Estimated by a model fitted to DFT

bixbyite Sc2O3, Sc-site Re with an adjacent Sc vacancy with charge -4 by ML-estimated r2SCAN -> migration barrier 2.67 eV
GaN (P63mc), bromine migration by the vacancy mechanism, wurtzite, on N's site, paired with a vacancy of N, charge +1 by surrogate r2SCAN -> migration barrier 4.33 eV
monoclinic HfO2, interstitial C atom, q = 0 by ML-r2SCAN -> long-range migration barrier 2.09 eV
Ga2O3 (C2/m), migration of interstitial W, β-phase, charge +3 by surrogate HSE06 -> migration energy 1.66 eV
zinc-blende CdTe, La interstitial in the +3 charge state by ML-r2SCAN -> long-range migration barrier 1.13 eV
YOF, -2 state of interstitial S, rhombohedral by ML-r2SCAN -> migration enthalpy 1.87 eV
GeO2 (P42/mnm), +2 state of interstitial Cr, rutile by estimated r2SCAN -> migration enthalpy 1.41 eV
TiO2 (P42/mnm), 0 state of vacancy-assisted Si on O sites (with V_O), rutile by estimated r2SCAN -> migration barrier 1.88 eV
InGaZnO4 (P2/m), interstitial Ar [0], ordered crystalline by surrogate r2SCAN -> kinetic barrier to long-range diffusion 1.03 eV
zinc-blende AlAs, interstitial Be atom carrying total charge +2 by surrogate r2SCAN -> diffusion barrier 0.53 eV
SiC, +3 state of the interstitial Fe atom, 3C by surrogate r2SCAN -> migration barrier 3.02 eV
Ge (germanium), interstitial vanadium diffusion, triply positive by estimated HSE06 -> migration barrier 1.01 eV
zinc-blende InP, interstitial Lu, q = +1 by estimated r2SCAN -> kinetic barrier to long-range diffusion 1.36 eV
Si3N4 (P63/m), interstitial Fe diffusion, β-phase, charge +2 by surrogate r2SCAN -> kinetic barrier to long-range diffusion 0.29 eV
WS2, interstitial As, q = +3, bulk 2H by estimated r2SCAN -> migration barrier 1.29 eV
bixbyite In2O3, +1 state of Mn substituting In and migrating via a In vacancy by ML-HSE06 -> hopping barrier for long-range diffusion 2.72 eV